These calculated values have been blurred a little, so none is exact

We ran approximate HSE06 on the nearest-neighbour configuration of a single Sr atom replacing Hf and Zr substituting for Hf in monoclinic HfO2 and found that its binding energy of the pair in charge state -2 is -0.11 eV. We ran approximate HSE06 hybrid DFT on a complex of P replacing Si and vanadium replacing Si in 4H-SiC [P6₃mc, #186] and found that its E_b for P_{Si} (q = +1) + vanadium_{Si} (q = +1) ⇌ (P_{Si}-vanadium_{Si}) (q = +2) (energy cost of separating the pair) is 0.11 eV.